* WMoSe4 (P-6m2), Se on Mo's site, in the growth that favours it most: ML-r²SCAN with HSE06 band edges (remark: further charges may be stable) energy of formation for net charge 0 with the electron chemical potential at the VBM 3.06 eV
* Ba3SiO5 (I4/mcm), substitutional N impurity at the O site, in the growth that favours it most: ML-r²SCAN with HSE06 band edges (remark: further charges may be stable) energy of formation for net charge 0 with the electron chemical potential at the VBM 1.73 eV
* GaAs (R3m), As monovacancy, in the growth that favours it most: ML-r²SCAN+rVV10 with HSE06 band edges (remark: further charges may be stable) energy of formation for net charge 0 with the electron chemical potential at the VBM 2.69 eV
* BaP3 (C2/m), substitutional Se impurity at the P site, in the growth that favours it most: ML-r²SCAN+rVV10 with HSE06 band edges (remark: further charges may be stable) energy of formation for net charge 0 with the electron chemical potential at the VBM 1.85 eV
* SrIn2O4 (C2/m), interstitial O, in the growth that favours it most: ML-r²SCAN+rVV10 with HSE06 band edges (remark: further charges may be stable) energy of formation for net charge 0 with the electron chemical potential at the VBM 2.07 eV
* MgSiN2 (Pna21), interstitial H, in the growth that favours it most: ML-r²SCAN with HSE06 band edges (remark: further charges may be stable) energy of formation for net charge 0 with the electron chemical potential at the VBM 3.58 eV
* Mo3Se2S20 (P1), antisite Mo on the Se sublattice, in the growth that favours it most: ML-r²SCAN+rVV10 with HSE06 band edges (remark: further charges may be stable) energy of formation for net charge 0 with the electron chemical potential at the VBM 2.82 eV
* CdSnSb2 (I-42d), Tm on Cd's site, in the growth that favours it most: ML-r²SCAN with HSE06 band edges (remark: further charges may be stable) energy of formation for net charge 0 with the electron chemical potential at the VBM 1.66 eV
* CeOCl (Pnma), substitutional Al impurity at the O site, in the growth that favours it most: ML-r²SCAN+rVV10 with HSE06 band edges (remark: further charges may be stable) energy of formation for net charge 0 with the electron chemical potential at the VBM 4.04 eV
* Lu2HfO5 (Cmcm), substitutional Cl impurity at the O site, in the growth that favours it most: ML-r²SCAN with HSE06 band edges (remark: further charges may be stable) energy of formation for net charge 0 with the electron chemical potential at the VBM 1.80 eV
* InGaAlSb3 (Imm2), substitutional Ge impurity at the Al site, in the growth that favours it most: ML-r²SCAN+rVV10 with HSE06 band edges (remark: further charges may be stable) energy of formation for net charge 0 with the electron chemical potential at the VBM 1.07 eV
* ScNbF7 (Pccm), antisite F on the Nb sublattice, in the growth that favours it most: ML-r²SCAN with HSE06 band edges (remark: further charges may be stable) energy of formation for net charge 0 with the electron chemical potential at the VBM 3.33 eV
* RhBiSe (P213), interstitial H, in the growth that favours it most: ML-r²SCAN with HSE06 band edges (remark: further charges may be stable) energy of formation for net charge 0 with the electron chemical potential at the VBM 1.51 eV
* Sr3(PO4)2 (R-3m), substitutional Ho impurity at the Sr site, in the growth that favours it most: ML-r²SCAN with HSE06 band edges (remark: further charges may be stable) energy of formation for net charge 0 with the electron chemical potential at the VBM 3.31 eV
* enargite-type Cu3PSe4, substitutional F impurity at the Se site, in the growth that favours it most: ML-r²SCAN with HSE06 band edges (remark: further charges may be stable) energy of formation for net charge 0 with the electron chemical potential at the VBM 1.63 eV
* Na5Nd4Si4O16F (I-4), substitutional Cl impurity at the O site, in the growth that favours it most: ML-r²SCAN with HSE06 band edges (remark: further charges may be stable) energy of formation for net charge 0 with the electron chemical potential at the VBM 3.31 eV